Approximate values from a learned model for real and hypothetical materials

With ML-r2SCAN, we obtain for Ca2Mg11CoN2O11 (space group Pccm) an energy distance to the next-lowest conduction band with the same spin orientation of 0.33 eV. Calculations on Al2CuO4 (space group C2/m, no. 12) with ML-r²SCAN+U yield an energy distance to the next-lowest conduction band with the same spin orientation of 1.65 eV. Calculations on Fe3HfO5 (space group Cmcm, no. 63) with ML-r²SCAN+U yield an energy distance to the next-lowest conduction band with the same spin orientation of 0.08 eV. Calculations on NiBa2F6 (space group Cmce, no. 64) with ML-r²SCAN+U yield an energy distance to the next-lowest conduction band with the same spin orientation of 0.01 eV. Calculations on Na3Ca2OsO6 (space group C2/m) with ML-r²SCAN+U yield an energy distance to the next-lowest conduction band with the same spin orientation of 0.03 eV. Calculations on LiNiCrP2O8 (space group Pc, no. 7) with ML-r²SCAN+U yield an energy distance to the next-lowest conduction band with the same spin orientation of 0.02 eV. Calculations on Co2Sn3O8 (space group Pmn21) with ML-r²SCAN+U yield an energy distance to the next-lowest conduction band with the same spin orientation of 1.28 eV. With ML-r²SCAN+U, we obtain for CoN3(SbO4)6 (space group P-1) an energy distance to the next-lowest conduction band with the same spin orientation of 0.02 eV.